According to ML-r2SCAN, amorphous Si68Al28Y4 oxynitride with 24% N (remark: a learned potential made the glass) has a formation energy E_f of -2.48 eV per atom. According to ML-r2SCAN+D3, amorphous Ga30As8Te62 (remark: a learned potential made the glass) has a formation energy E_f of -0.17 eV per atom. At the ML-r2SCAN level, amorphous SiO2–Al2O3 (77.3 mol% SiO2, 22.7 mol% Al2O3) (remark: a learned potential made the glass) shows a formation energy E_f of -2.96 eV per atom. At the ML-r2SCAN level, amorphous Al95Sr5 oxide (remark: a learned potential made the glass) shows a formation energy E_f of -3.12 eV per atom. According to ML-r2SCAN+D3, amorphous Ge14As6Se18S62 (at.%) (remark: a learned potential made the glass) has a formation energy E_f of -0.07 eV per atom. At the ML-r2SCAN level, amorphous La2O3–SiO2–Y2O3 (58.5 mol% La2O3, 37.4 mol% SiO2, 4.1 mol% Y2O3) (remark: a learned potential made the glass) shows a formation energy E_f of -3.47 eV per atom. At the ML-r2SCAN level, amorphous Si0.47Mg0.3Sr0.23O0.86N0.41 (remark: a learned potential made the glass) shows a formation energy E_f of -2.40 eV per atom. At the ML-r2SCAN+D3 level, amorphous Ge35As16Se49 (at.%) (remark: a learned potential made the glass) shows a formation energy E_f of -0.10 eV per atom.